Estimates, from a fitted model

ML-estimated volume per atom V₀ [Å³]
BaHfNiSe3 is 23.7
K1.001Ba0.998Ce0.001PO4 is 15.42
K2O3Zn2 is 15.73
Cu2Li9N3O6Ti2 is 9.80
EuF is 20.5
BrO10Os3Yb3 is 12.62
Hf0.06Ti0.94N0.96 is 9.77
BaP4 (P4/mbm) is 25.0
Br2Ca2Cu3O4 is 16.91
BMoO3 is 9.63
CMn0.9Sc0.1O3 (Pnma) is 10.49
BaSrSi2Cl2O13 is 13.26
Cu2Ni3 is 11.22
Er2Se2O is 20.9
MnSbTe is 26.0
Ca3Mn2NdS8 (I4/mmm) is 21.4
Cs3GdMo3O12 is 20.1
Na2Pb(HO)6 is 9.81
Cl15Cs3In2MgW is 29.6
H18O12Se is 9.12
F2H4LiO6RbS2 is 12.65
AgH6KN4O6 is 11.22
BiCoLa is 24.6
Ni5Sb is 12.21